formula; functional; density [g/cm³]
amorphous 62.8SiO₂–16.3Sc₂O₃–20.9MgO (mol%); an ML model of a learned potential; 2.77
amorphous Sb20As16Se45Te19; an ML model of a learned potential; 5.05
amorphous 20.5Y₂O₃–37.2MgO–34.6SiO₂–7.7Sc₂O₃ (mol%); an ML model of a learned potential; 3.81
a-Al₀.₅₇Si₀.₄₃O₀.₈₅₈N₀.₅₇₂; an ML model of a learned potential; 2.86
amorphous Ge14Si14Ga14As58; an ML model of a learned potential; 4.48
a-Mg₀.₅₈Ge₀.₄₂O₁.₁₇₉N₀.₁₆₁; an ML model of a learned potential; 3.46
a-Si₀.₆₃Al₀.₂₅La₀.₁₂O₁.₅₅₆N₀.₁₇₃; an ML model of a learned potential; 3.01
a-Sb₁₇Ga₁₃S₇₀; an ML model of a learned potential; 3.39
a-Ge₄₇Si₁₀S₄₃; an ML model of a learned potential; 3.31
amorphous 79.5SiO₂–13.9La₂O₃–6.6Ta₂O₅ (mol%); an ML model of a learned potential; 3.78
amorphous N88Sc12 oxynitride with 8% N; an ML model of a learned potential; 3.30
a-Ge₂₂Si₁₆Se₄₄Te₁₈; an ML model of a learned potential; 4.06